Estimates, from a fitted model

For each compound: ML-estimated a lattice parameter [ångströms]; ML-estimated formation enthalpy per atom [eV/atom]
P4mm GeZn0.283Ta0.0567Nb0.5103Ti0.15O3 | 5.893 -2.1
I4/mmm YAg2WO6 | 6.37 -2.0
Pm-3m Cd3InO | 4.483 -0.41
ZrPd0.95Pt0.05 (P6_3/mmc, No. 194) | 3.852 -0.71
Co0.9Cu0.1SnF6 (R-3, No. 148) | 5.270 -2.5
I41md Li8P2Se | 5.795 -1.0
Ba4Eu3.2Dy0.8Zn3PtO15 (P6_3mc, No. 186) | 10.32 -2.8
LaHTe (P-6m2, No. 187) | 4.358 -1.4